Values estimated by a neural network (not simulated directly)

| compound | space group | method | result |
|---|---|---|---|
| Ba2 Pt1 Sn6 | #164 | ML-DFT-r2SCAN | universal anisotropy index 0.230 |
| Rb2TlIn3Br12 | R-3m | ML-DFT-r2SCAN | distance to the next conduction band 0.76 eV |
| LiCN2H | #57 | ML-DFT-r2SCAN | Debye temperature of the mean phonon frequency 1518 K |
| B7 Ir1 Sc3 | #63 | ML-DFT-r2SCAN | interband ε2 (1 eV) 21.6 |
| Cu3 H18 N4 O16 P4 Sr10 | #2 | ML-r²SCAN+rVV10 shifted to the HSE06 gap | refractive index at long wavelengths 1.74 |
| Ca1 Co2 Cr3 F16 Na1 | #2 | ML-r²SCAN+U shifted to the HSE06 gap | Abbe number 56.3 |
| C7H8CoN4S2 | #2 | ML-r²SCAN+rVV10 shifted to the HSE06 gap | birefringence at 589 nm 0.36 |
| Ni1 Sc1 Si4 | #141 | ML-DFT-r2SCAN | Young's modulus 186 GPa |